Surrogate-model predictions

ML-predicted HSE06 gives Si occupying one O site and the Ba-on-Ge substitution side by side in argutite (GeO2) a stabilization energy of the pair in Ba_Ge(-1) + Si_O(+6) → Ba_Ge–Si_O(+5) of 5.41 eV.